Learned estimates of DFT results for materials that may not exist (not first-principles results)

| Crystal | Symmetry | Method | Hole mass [m_e] |
|---|---|---|---|
| Rb₂EuSnSCl₈ | P1 | ML-r²SCAN+rVV10 | 29 |
| SrLaSbS | R3m | ML-r²SCAN+rVV10 | 0.5 |